Values estimated by a neural network (not simulated directly):

crystal; space group; functional; remark; result
IrFe₂Cu₆; Fmmm; ML-r²SCAN; -; transport spin polarization 49 %
P₇H₈Br₃N; P2₁/c; ML-r2SCAN + SOC; -; r2SCAN gap with SOC 2.5 eV
Co5PtIr6; Cmmm; ML-r²SCAN; -; Fermi-level DOS including spin-orbit effects 0.9 per eV per atom
YRuRh₂Al₄; R3̄m; ML-r²SCAN; -; mean imaginary part of the interband dielectric function from 800 to 2500 nm 26
MgScCl₄; P3m1; ML-r2SCAN shifted to the HSE06 gap + SOC; -; Δn(λ → ∞) 0.4
La₆N₃S₄Br; Pnma; ML-r2SCAN + SOC; -; r2SCAN gap with SOC 1.6 eV
Cs₄Fe₃Mo₂RuW₂O₁₈; P3̄1c; ML-r2SCAN+U; -; hole effective mass in the ab plane 4 mₑ
Ca₅Zn₂Ga; I4/mcm; ML-r²SCAN; -; Poisson's ratio σ 0.27
RbKMgCl₄; I4mm; ML-r2SCAN+rVV10 shifted to the HSE06 gap; -; double refraction for 589 nm light 0.005
Na₂Li₃Sc₂In₃Te₅Se₅; P1̄; ML-r2SCAN+rVV10; -; valence-band separation Ev1 − Ev2 0.11 eV
InTe(100) (Fm3̄m) on a Ho₂O₃(100) (Ia3̄) substrate; -; ML-r2SCAN+rVV10 with HSE06 band edges; "this method failed a lab check; 4f levels left out"; φBp 3.5 eV
SrMg₂Bi₆Pt₃O₁₈; R3; ML-r2SCAN and HSE06; -; maximum piezoelectric coupling k² for the thickness mode 24.3 %
PtSbTe₄; P2/m; ML-r²SCAN; -; longitudinal speed of sound 2.9 km/s
Cu₄NiGe₂S₇; C2; ML-r²SCAN; -; d ln M/d ln V 0.5
RbAl₂; C2/m; ML-r2SCAN+rVV10; -; lattice vibrational free energy at 100 K 25 meV per atom
ZnInGaSeS₃; P1; ML-r2SCAN+rVV10 and r2SCAN; -; dimensionless Fröhlich coupling strength for electrons 0.6